formula, functional, energy per unit area to separate the interface into unrelaxed slabs [J m-2]
Ni(111)/single-layer WSSe (Se side down) contact, ML-r²SCAN+rVV10, 1.03
Ti(10-11)/single-layer antimonene contact, ML-r²SCAN+rVV10, 3.66
TiS2/single-layer ZrS2 contact, ML-r²SCAN+rVV10, 0.25
Rh(111)/single-layer TiS3 contact, ML-r²SCAN+rVV10, 2.44
Hf(0001)/single-layer arsenene contact, ML-r²SCAN+rVV10, 3.54
VS2/single-layer MoSi2N4 contact, ML-r²SCAN+rVV10, 0.32
MoSi2(110)/single-layer MoSSe (S side down) contact, ML-r²SCAN+rVV10, 1.01
Sn(101)/single-layer arsenene contact, ML-r²SCAN+rVV10, 0.39
HfN(100)/single-layer Sb2Te3 contact, ML-r²SCAN+rVV10, 1.57
monolayer SnO on Ca2N, ML-r²SCAN+rVV10, 1.30
Ti(0001)/single-layer MoS2 contact, ML-r²SCAN+rVV10, 2.98
RuAl(110)/single-layer HfSe2 contact, ML-r²SCAN+rVV10, 1.21
monolayer MoTe2 on Ti2CCl2, ML-r²SCAN+rVV10, 0.27
monolayer PtS2 on NbSe2, ML-r²SCAN+rVV10, 0.31
monolayer PdSe2 on In(001), ML-r²SCAN+rVV10, 0.68
Pb(111)/single-layer SnS2 contact, ML-r²SCAN+rVV10, 0.50